Estimates, from a fitted model

For each compound: ML-estimated band gap energy [eV]; ML-estimated high-frequency dielectric constant
Ba0.9Mn0.1S, 3.00, 4.65
Mn0.15Zn0.85SiN2, 3.93, 4.53
Li0.4Cs1.6PdO3, 1.67, 3.90
AgCoSe2, 0.42, 13.9
Cs2Hf0.99Re0.01Cl6, 4.27, 2.74
LiB0.85Al0.15H4, 7.53, 2.47
Pb0.48Sn0.52Se, 0.23, 24.9
KCrSe2O6 (P21/c), 2.99, 3.34